Surrogate-model predictions

ML-predicted r²SCAN+rVV10 predicts that Pm-3m TbHg(111) on Pm-3m PdCu3(110) has a work of separation of 3.05 J/m².
ML-predicted r²SCAN+rVV10 predicts that R-3m Bi(0001) on P-4m2 AlGaAs2(100) [zincblende (110)] (remark: this method failed a lab check: work of separation) has a work of separation of 0.43 J/m².
ML-predicted r²SCAN+rVV10 predicts that the Nb3Se4 (10-10)/CsH (100) interface (remark: this method failed a lab check: work of separation) has a work of separation of 1.02 J/m².
ML-predicted r²SCAN+rVV10 gives RuAl(110) on MgF2(100) (rutile structure) (remark: this method failed a lab check: a work of adhesion's change between two substrates) a work of separation of 0.39 J/m².